These calculated values have been blurred a little, so none is exact

* diamond-cubic germanium (Fd-3m), F_i–H_i center: approximate HSE06 binding energy (positive if they attract) (F_i(-1) + H_i(+1) → F_i–H_i(0)) 1.01 eV
* monoclinic HfO2 (P21/c), S on O's site next to a vacancy of O: approximate HSE06 (remark: a level of S_O–v_O may be missing) binding energy (positive if they attract) (S_O(0) + v_O(+1) → S_O–v_O(+1)) 0.69 eV
* 4H-silicon carbide (P63mc), Al_Si–Si_C center: approximate HSE06 binding energy (positive if they attract) (Al_Si(-1) + Si_C(+1) → Al_Si–Si_C(0)) 0.45 eV
* β-gallium oxide, C_O–Fe_Ga center: approximate HSE06 transition level above valence band (0/-1) 2.97 eV
* wurtzite gallium nitride, S_N–v_N center: approximate HSE06 binding energy (positive if they attract) (between neutral defects) 0.52 eV
* β-silicon nitride, Ar_i migration, q=0: approximate r2SCAN migration barrier (along [0 0 1]) 0.72 eV
* monoclinic zirconia (P21/c), v_O–v_O center: approximate HSE06 binding energy (positive if they attract) (v_O(-1) + v_O(-1) → v_O–v_O(-2)) -0.02 eV
* corundum alumina, migration of the Y_Al–v_Al pair, q=-3: approximate HSE06 migration barrier (in all three dimensions) 2.22 eV